Machine-learning estimates, not calculations

Compound	Symmetry	Case	Functional	Remark	Result
α-Al<sub>2</sub>O<sub>3</sub>	-	W<sub>Al</sub>–H<sub>i</sub> center	ML-estimated hybrid DFT (HSE06)	-	E<sub>b</sub> (energy released on pairing) for (W<sub>Al</sub>–H<sub>i</sub>)<sup>0</sup> from W<sub>Al</sub><sup>+</sup> + H<sub>i</sub><sup>-</sup> 2.24 eV
monoclinic ZrO2	P21/c	C on Zr's site next to Hf on Zr's site	ML-hybrid DFT (HSE06)	shallow levels aren't counted	(4-/2-) defect level above the top of the valence band 4.77 eV
monoclinic HfO<sub>2</sub>	-	Te<sub>O</sub>–Y<sub>Hf</sub> center	surrogate hybrid DFT (HSE06)	-	E<sub>b</sub> (energy released on pairing) for (Te<sub>O</sub>–Y<sub>Hf</sub>)<sup>+</sup> from Te<sub>O</sub><sup>2+</sup> + Y<sub>Hf</sub><sup>-</sup> 0.89 eV
4H-CSi	P6<sub>3</sub>mc	F<sub>C</sub>–Sb<sub>Si</sub> center	estimated hybrid DFT (HSE06)	-	E<sub>b</sub> (energy released on pairing) for neutral defects 2.47 eV
zinc-blende SeZn	-	Co<sub>i</sub>–H<sub>i</sub> center	ML-hybrid DFT (HSE06)	-	E<sub>b</sub> (energy released on pairing) for Fermi level at the conduction band minimum 0.9 eV
diamond cubic Si	Fd-3m	As on Si's site next to interstitial Co	ML-estimated hybrid DFT (HSE06)	-	E<sub>b</sub> (energy released on pairing) for Fermi level at the conduction band minimum 0.22 eV
2H-Se<sub>2</sub>W	-	Ca<sub>W</sub>–Nb<sub>W</sub> center	ML-hybrid DFT (HSE06)	-	E<sub>b</sub> (energy released on pairing) for (Ca<sub>W</sub>–Nb<sub>W</sub>)<sup>3-</sup> from Ca<sub>W</sub><sup>2-</sup> + Nb<sub>W</sub><sup>-</sup> -0.91 eV
β-Si3N4	P63/m	Ag on Si's site next to In on Si's site	ML-hybrid DFT (HSE06)	-	E<sub>b</sub> (energy released on pairing) for neutral defects 0.55 eV